Rb3Ge10As10 (Pnma) by ML-r2SCAN meta-GGA => bulk modulus B 24.4 GPa
anti-Ruddlesden-Popper Na4OI2 by ML-r2SCAN meta-GGA => electronic part of the relative permittivity (εel) 3.16
Hf14IrWO32 (P1), (101) surface by ML-r2SCAN meta-GGA => surface energy γ 1.48 J m-2
Ti4C3O (P3) by ML-r2SCAN meta-GGA => bulk modulus B 245 GPa
Bi2ZnTe4 (R-3m), absolute temperature 300 K by ML-r2SCAN+rVV10 => lattice thermal conductivity without isotope scattering 0.93 W/m-K
Cd(0001) on B-ended MgB2(0001) (aluminium diboride structure) by ML-r2SCAN+rVV10 (remark: this method failed a lab check) => interface separation energy 1.98 J m-2
SmAgUO5 (Pca21) by ML-r2SCAN meta-GGA (remark: without LO-TO splitting) => top zone-centre optical mode 741 cm⁻¹
CdVN2 (P-4m2) by ML-r2SCAN meta-GGA => bulk modulus B 152 GPa